Machine-learned estimates follow: all values approximate what the named method would give, and none is a calculation or measurement. Some random noise has been added.

When a complex of substitutional Co on the Ge site and Se substituting for O at nearest-neighbour separation in quartz-type GeO2 (remark: all defects neutral) is treated with surrogate HSE06, the binding energy is 2.18 eV.
Turning to Te on a host lattice site at the interface of Si(111) with an overlayer of Ru (hcp) (remark: an idealized interface), the surrogate r2SCAN energy of segregation (dopant at the optimal interface site minus dopant in the semiconductor) amounts to about -1.8 eV.
For the neutral-state binding energy of the Cd_Zn substitutional defect and one Pd atom in place of a host Zn atom on neighbouring sites in ZnO, surrogate HSE06 yields 1.52 eV.
For the defect binding energy (pair and separate parts all uncharged, positive means bound) of the Bi-on-O substitution paired with a single Au atom replacing Hf at nearest-neighbour distance in polar orthorhombic HfO2, surrogate HSE06 yields about 5.01 eV.
We report the surrogate HSE06 defect-pair binding energy (all species neutral, positive for attraction) for the 1NN complex of N substituting for Ge with the Pt_i defect in SiGe, ordered as zinc blende (the real alloy is random) as about 1.80 eV.
For a system consisting of substitutional Bi adjacent to Co on the Si sublattice in Si (remark: all defects neutral), the surrogate HSE06 defect-defect binding energy is 1.9 eV.
When a vacancy left by a missing O atom and the H-on-O substitution side by side in litharge-type SnO is treated with surrogate HSE06, the binding energy (drop in energy from two distant neutral defects to one neutral pair) is 0.52 eV.
Property: interface segregation energy; system: the Au_i defect at the plane of contact between Rh (fcc) and Si(111) (remark: an idealized interface); surrogate r2SCAN value: about -2.5 eV.
Surrogate r2SCAN predicts the energy of segregation (dopant at the optimal interface site minus dopant in the semiconductor) for substitutional Se located at the Ge(110)/RhSi boundary (remark: an idealized interface) to be -2.5 eV.
Modelling the Ta interstitial immediately neighbouring the H-on-O substitution in In2O3 with surrogate HSE06, one finds that the pair stabilization energy (energy saved by combining two neutral defects into a neutral complex) is about 0.15 eV.
